a stack with a mixed oxide of lutetium (50%) and vanadium (50%) between amorphous SiO₂ and amorphous HfO₂ at a coverage of 10.9×10¹⁴ cations/cm² was studied in ML-r²SCAN (remark: a learned potential made the glass; this method failed a lab check; the HfO2 is largely crystalline), where its ΔVt equals -0.120 V.